Estimates from a network trained on simulations (not first-principles results)

ML-r²SCAN+rVV10 with HSE06 band edges run on monolayer ZrS3 on AuIn2(111) (remark: this method failed a lab check) finished: n-type barrier height = 0.1 eV
ML-r²SCAN+rVV10 run on Hf3Fe2Cu [P4/mmm], (100) surface finished: vacuum work function = 4.0 eV
ML-r²SCAN run on NpAl2 [Fd-3m] finished: estimated band gap = 0.0 eV
ML-r²SCAN+rVV10 with HSE06 band edges run on Te₂Se [P6₃mc], N substitutional on Se (N_Se), in the growth that favours it most (remark: further charges may be stable) finished: energy of defect formation with the Fermi level at the gap centre = 3.3 eV
ML-r²SCAN run on Rh₂PdZn₃ [P4/mmm], (111) surface finished: surface energy σ = 1.9 J/m2
ML-GGA-PBEsol run on BaMgMn₂Fe₂P₄ [P1̄] finished: estimated band gap = 0.0 eV
ML-r²SCAN+rVV10 run on Nb₁₉.₈Hf₁₀.₂O₇₀ glass (remark: a learned potential made the glass) finished: material density = 5.7 g/cm³
ML-r²SCANh run on Sc5Ta3N10 [C2/m] finished: high-frequency dielectric constant = 9